Estimates, from a fitted model

Table. ML-estimated direct band gap [eV].
TiIrAs$_{0.05}$Sb$_{0.95}$: 2.2
CuBiTe$_{2}$O$_{8}$: 2.5
GeS$_{0.12}$Se$_{0.88}$: 1.2
Co$_{4}$O$_{3}$: 1.8
Ce$_{3}$N$_{4}$ [R$\bar{3}$m]: 1.3
Rb3HgBr6: 3.2
Sr$_{2}$S$_{2}$Cs$_{2}$O: 3.4
Al$_{12}$SnGe$_{3}$Se$_{13}$: 2.0